- Pr3Pt3Sb4 (space group I-43d): ML-r²SCAN ε2 at 0.75 eV excluding the intraband (Drude) term 25.3
- Sr3Rh4Zn4 (space group Immm): ML-r²SCAN ε2 at 0.75 eV excluding the intraband (Drude) term 40.1
- antiperovskite CoNi3N: ML-r²SCAN ε2 at 0.75 eV excluding the intraband (Drude) term 42.4
- Ag3 Pd1 Ti1 Y5 (space group P4/mmm, #123): ML-r²SCAN ε2 at 0.75 eV excluding the intraband (Drude) term 50.6
- Cu3 In1 Ni2 Pd1 (space group P42/mmc, #131): ML-r²SCAN ε2 at 0.75 eV excluding the intraband (Drude) term 44.0
- Zn2Co4Mo3 (space group P-3m1): ML-r²SCAN ε2 at 0.75 eV excluding the intraband (Drude) term 53
- Pt1 Sr4 Zn3 (space group Pmm2, #25): ML-r²SCAN ε2 at 0.75 eV excluding the intraband (Drude) term 41.1
- Gd1 Nb1 Pd4 Ta1 Zr3 (space group P-1, #2): ML-r²SCAN ε2 at 0.75 eV excluding the intraband (Drude) term 59
- La1 Pd4 Sn3 (space group R-3m, #166): ML-r²SCAN ε2 at 0.75 eV excluding the intraband (Drude) term 39.4
- Mn1 N8 Sc3 Ta3 (space group R-3m, #166): ML-r²SCAN ε2 at 0.75 eV excluding the intraband (Drude) term 19.9
- Sc2Pt4ZnSn3 (space group P-4m2): ML-r²SCAN ε2 at 0.75 eV excluding the intraband (Drude) term 39.2
- ScGa2 (space group P63/mmc): ML-r²SCAN ε2 at 0.75 eV excluding the intraband (Drude) term 27.9
- Co3 Mo4 Ta1 W5 Zn6 (space group P-1, #2): ML-r²SCAN ε2 at 0.75 eV excluding the intraband (Drude) term 53
- Ba2 Ir9 Y1 (space group R-3m, #166): ML-r²SCAN ε2 at 0.75 eV excluding the intraband (Drude) term 63
- Co1 Pd1 Sc1 Zn1 (space group F-43m, #216): ML-r²SCAN ε2 at 0.75 eV excluding the intraband (Drude) term 46.3
- B4 Cu4 Sr1 (space group P42/n, #86): ML-r²SCAN ε2 at 0.75 eV excluding the intraband (Drude) term 33.6
- Ga2 Hg6 Y1 (space group P4/mmm, #123): ML-r²SCAN ε2 at 0.75 eV excluding the intraband (Drude) term 64
- Hf4CuGeCS (space group Pm): ML-r²SCAN ε2 at 0.75 eV excluding the intraband (Drude) term 33.2
- Ga2InPd (space group Imm2): ML-r²SCAN ε2 at 0.75 eV excluding the intraband (Drude) term 56
- ordered ScAs0.75P0.25 (space group Cmmm, #65): ML-r²SCAN ε2 at 0.75 eV excluding the intraband (Drude) term 2.63
- Au1 Pt4 Te8 (space group F-43m, #216): ML-r²SCAN ε2 at 0.75 eV excluding the intraband (Drude) term 13.7
- ordered SrCd0.4Hg0.6Sn (space group P2/m, #10): ML-r²SCAN ε2 at 0.75 eV excluding the intraband (Drude) term 20.2
- Al1 Au2 Ba2 (space group C2/m, #12): ML-r²SCAN ε2 at 0.75 eV excluding the intraband (Drude) term 42.2
- Li2 Mg1 Sc3 (space group Pmc21, #26): ML-r²SCAN ε2 at 0.75 eV excluding the intraband (Drude) term 47.7
- Ir3Mg2Bi2 (space group Cm): ML-r²SCAN ε2 at 0.75 eV excluding the intraband (Drude) term 33.3
- F1 La8 Se4 Zr3 (space group R-3m, #166): ML-r2SCAN+rVV10 ε2 at 0.75 eV excluding the intraband (Drude) term 42.9
- Cr1 N4 Zr5 (space group C2/m, #12): ML-r²SCAN ε2 at 0.75 eV excluding the intraband (Drude) term 38.4
- Cr1 In2 Ni9 (space group P4/mmm, #123): ML-r²SCAN ε2 at 0.75 eV excluding the intraband (Drude) term 79
- Ge1 Hf1 Ni5 (space group P4/mmm, #123): ML-r²SCAN ε2 at 0.75 eV excluding the intraband (Drude) term 19.1
- Sc6PdIn5 (space group Cmmm): ML-r²SCAN ε2 at 0.75 eV excluding the intraband (Drude) term 37.6
- La3Al13Fe4CoNi (space group Cm): ML-r²SCAN ε2 at 0.75 eV excluding the intraband (Drude) term 37.9
- BaPd5Si2 (space group Immm): ML-r²SCAN ε2 at 0.75 eV excluding the intraband (Drude) term 37.7